Surrogate-model predictions

orthorhombic AuSn₄(010)/cubic RuAl(100) interface | ML-estimated r2SCAN+rVV10 | work per unit area to separate the interface into two free surfaces: 4.12 J m-2
cubic HfRu(110)/tetragonal V₅Si₃(100) interface | ML-estimated r2SCAN+rVV10 | work per unit area to separate the interface into two free surfaces: 4.29 J m-2
cubic KMgH₃(110)/orthorhombic CoAsS(120) interface | ML-estimated r2SCAN+rVV10 | work per unit area to separate the interface into two free surfaces: 1.09 J m-2
TiSi₂(021) (Cmcm)/rhombohedral NaYS₂(0001) interface | ML-estimated r2SCAN+rVV10 (remark: this method failed a lab check: work of separation) | work per unit area to separate the interface into two free surfaces: 0.4 J m-2